Surrogate-model predictions

zinc-blende GaP (space group F-43m), Sc on Ga's site next to interstitial Mn by ML-predicted HSE06 -> binding energy (positive if they attract) (Fermi level at the valence band's top) 0.25 eV
3C-SiC (space group F-43m), interstitial C next to interstitial Cr by ML-predicted HSE06 (remark: shallow levels aren't counted) -> E_C − ε(+2/+1) 1.63 eV